Yttrium dissolved at low concentration in Sn (No. 141) was studied in ML-r²SCAN, where its solution energy referenced to the solute's elemental chemical potential equals -1.18 eV.
Within ML-r²SCAN, the (10-11) surface of NiPt2O6 (P-31m) is found to have a work function Φ of 6.59 eV.
Within ML-r²SCAN, intermetallic CaCr6Sn (No. 139) is found to have a plasma frequency of 2.11 eV.
The (130) surface of calcium magnesium cadmium sulfide (Ca2Mg3CdS6) (No. 5) was studied in ML-r²SCAN+rVV10, where its valence band maximum below the vacuum level equals 5.42 eV.
The (100) surface of SiNi2MoS3O3 (I4/mmm) was studied in ML-r²SCAN+U+rVV10, where its valence band maximum below the vacuum level equals 5.68 eV.
Within ML-r²SCAN, rubidium strontium uranium oxide (Rb2Sr2UO6) (No. 12) is found to have an effective mass of a hole (m*h) of 4.6 m_e.
hexagonal NbN(10-10) deposited on cubic ZnSe(100) was studied in ML-r²SCAN+rVV10 with HSE06 band edges (remark: this method failed a lab check), where its n-type Schottky barrier height equals 2.09 eV.
Within ML-r²SCAN, vanadium dissolved at low concentration in body-centered cubic Ta is found to have a solution energy referenced to the solute's elemental chemical potential of 0.31 eV.